Machine-learning estimates, not calculations

Calculations on the Se_O-K_i complex in cubic CeO2 with estimated HSE06 (remark: shallow levels aren't counted) yield a thermodynamic +5/+3 level above the valence band of 0.82 eV. Calculations on Be on the Zr sublattice directly beside a vacancy left by a missing O atom in m-ZrO2 with ML-estimated HSE06 (remark: shallow levels aren't counted) yield a position of the +2/0 level above the VBM of 1.17 eV. With ML-estimated HSE06, we obtain for Ti on the Si site paired with a H interstitial in zircon (ZrSiO4) (remark: shallow levels aren't counted) a thermodynamic charge transition level (-1/-2) from the valence band of 5.68 eV. With ML-HSE06, we obtain for Br replacing an O atom paired with Sn at a Hf site in monoclinic HfO2 (remark: shallow levels aren't counted) a -1/-3 thermodynamic level (from VBM) of 5.49 eV. With ML-HSE06, we obtain for a vacancy on the Al site paired with a Be atom at an interstitial site in wurtzite AlN [P63mc] (remark: shallow levels aren't counted) a transition level above valence band (+1/0) of 1.15 eV. With ML-HSE06, we obtain for the La_Mo-N_S pair in 2H-MoS2 [P63/mmc] (remark: shallow levels aren't counted) a transition level above valence band (0/-1) of 0.6 eV. Calculations on La occupying one B site next to one F atom in an interstitial position in cubic BN with estimated HSE06 (remark: shallow levels aren't counted) yield a transition level for +2/+1 relative to the VBM of 0.07 eV. Calculations on the O_Se substitutional defect and a single Ta atom replacing W on neighbouring sites in 2H-WSe2 [P63/mmc] with ML-estimated HSE06 (remark: shallow levels aren't counted) yield a thermodynamic charge transition level (0/-1) from the valence band of 0.07 eV. With ML-estimated HSE06, we obtain for a complex of interstitial Be and interstitial H in 4H-SiC (remark: shallow levels aren't counted) a transition level above valence band (+3/+1) of 0.3 eV. Calculations on Y replacing a Ti atom beside substitutional B on the Ti sublattice in rutile TiO2 with ML-estimated HSE06 (remark: shallow levels aren't counted) yield a 0/-2 level relative to the VBM of 0.84 eV. With ML-HSE06, we obtain for a complex of S on the O site and substitutional Ti on the Al sublattice in rhombohedral LaAlO3 (remark: shallow levels aren't counted) a transition level above valence band (+5/+3) of 0.93 eV. Calculations on the C interstitial immediately neighbouring Hf substituting for Si in α-quartz SiO2 with estimated HSE06 (remark: shallow levels aren't counted) yield a ε(+2/+1) − E_V of 2.09 eV.